NaTaO₃/BaSnO₃ heterojunction (substrate: KTa₀.₇₅Nb₀.₂₅O₃(001)) | an ML model of a dielectric-dependent hybrid + spin-orbit coupling (remark: this method failed a lab check) | ΔE_c (BaSnO₃ relative to NaTaO₃) -0.8 eV